Machine-learning estimates for known or invented materials.

Calculations on Sn$_2$H$_{10}$Sb$_2$N$_2$O$_4$ (space group C2/c, #15) with ML-r2SCAN+rVV10 yield an elastic constant (C33) of 32 GPa. Calculations on Y$_{16}$Bi$_{15}$MnO$_{48}$ (space group P1, #1) with ML-DFT (r2SCAN) yield an elastic constant (C33) of 116 GPa. With ML-DFT (r2SCAN), we obtain for ScTiIn$_3$Co$_4$Pd (space group R3m, #160) an elastic constant (C33) of 207 GPa. With ML-DFT (r2SCAN), we obtain for AlCr9Bi2P3 (space group I4/mmm) an elastic constant (C33) of 110 GPa. With ML-DFT (r2SCAN), we obtain for Ba$_2$MgAs$_2$ (space group Ibam, #72) an elastic constant (C33) of 72 GPa. Calculations on Ti4MgIn3 (space group P4/mmm) with ML-DFT (r2SCAN) yield an elastic constant (C33) of 141 GPa. With ML-DFT (r2SCAN), we obtain for Mn$_2$AuPd$_9$ (space group P4/mmm, #123) an elastic constant (C33) of 209 GPa. Calculations on Y3Nb4InCuC4 (space group Pm) with ML-DFT (r2SCAN) yield an elastic constant (C33) of 221 GPa. With ML-DFT (r2SCAN), we obtain for Te$_5$RhAg$_4$ (space group P4/mmm, #123) an elastic constant (C33) of 89 GPa. With ML-DFT (r2SCAN), we obtain for LaCu2InSi (space group P4/nmm) an elastic constant (C33) of 140 GPa. Calculations on Mg$_3$WN$_4$ (space group I$\bar{4}$2m, #121) with ML-DFT (r2SCAN) yield an elastic constant (C33) of 174 GPa. With ML-DFT (r2SCAN), we obtain for La$_6$CoNiAl$_2$ (space group R$\bar{3}$, #148) an elastic constant (C33) of 66 GPa. Calculations on Nb4Fe8SnPd3 (space group Cmmm) with ML-DFT (r2SCAN) yield an elastic constant (C33) of 238 GPa. With ML-DFT (r2SCAN), we obtain for Pr8AlGa3 (space group P-6m2) an elastic constant (C33) of 68 GPa. With ML-r2SCAN+U, we obtain for Ni2SrGeO6 (space group Fmmm) an elastic constant (C33) of 248 GPa. With ML-DFT (r2SCAN), we obtain for WLaFe6 (space group Pmm2) an elastic constant (C33) of 200 GPa. Calculations on C$_{12}$H$_8$O$_4$ (space group P$\bar{1}$, #2) with ML-DFT (r2SCAN) yield an elastic constant (C33) of 38 GPa. Calculations on La$_8$Al$_5$Pt (space group I$\bar{4}$, #82) with ML-r2SCAN+rVV10 yield an elastic constant (C33) of 70 GPa. With ML-DFT (r2SCAN), we obtain for ZnGa4Co3BiAu5 (space group P4/mmm) an elastic constant (C33) of 133 GPa. With ML-DFT (r2SCAN), we obtain for AuNbSe$_2$ (space group P$\bar{6}$m2, #187) an elastic constant (C33) of 311 GPa. Calculations on VCu3P2 (space group P42/mcm) with ML-r2SCAN+rVV10 yield an elastic constant (C33) of 232 GPa. With ML-r2SCAN+rVV10, we obtain for C$_{17}$H$_{22}$Bi$_2$O$_2$ (space group P1, #1) an elastic constant (C33) of 18 GPa. With ML-r2SCAN+rVV10, we obtain for PbLa2Br8 (space group C2/m) an elastic constant (C33) of 46 GPa. With ML-DFT (r2SCAN), we obtain for IrRu$_5$In$_6$ (space group P$\bar{4}$2m, #111) an elastic constant (C33) of 265 GPa.